Values estimated by a neural network for materials that may not exist (not calculations)

| Crystal | Space group | Case | Method | Remark | Result |
|---|---|---|---|---|---|
| LaP | F-43m | La on P's site | ML-r2SCAN with HSE06 band edges | further charges may be stable | transition level ε(+1/0) measured from the VBM 1.40 eV |
| AlSiTiOxNy glass (Al:Si:Ti = 52:38:10, O:N = 68:32) | - | - | ML-r²SCAN | a learned potential made the glass | formation energy -2.38 eV/atom |
| In9GaFeNi2 | P-3m1 | - | ML-r²SCAN | - | shear modulus 28.9 GPa |
| CsNb2V3O13 | No. 12 | - | ML-r2SCAN+rVV10 | - | static dielectric constant 23.1 |